A fitted model's guesses for materials that may not exist:

Q: What does ML-r2SCAN give for HfWO5 [C2/c]?
A: The static k value is 18.6.

Task: estimate the ML-r2SCANh result for Hf14Si3O33 [P2221].
Answer: static k value 21.9

Task: estimate the ML-r2SCAN+rVV10 result for CsHfCr2AgTe3Se3 [P-1].
Answer: static k value 17.3

Q: What does ML-r2SCAN give for Sm2V2O7 [Fd-3m]?
A: The static k value is 167.

Task: estimate the ML-HSE06 result for Sr2SnO4 [Pna21].
Answer: static k value 14.7

Q: What does ML-HSEsol give for Sr6Hf4Ti5O24 [Cm]?
A: The static k value is 98.

Q: What does ML-r2SCAN+U and HSE06 give for SrLa2CoO6 [P21/c]?
A: The static k value is 21.9.

Task: estimate the ML-r2SCAN result for BiScO3 [P-1].
Answer: static k value 25.0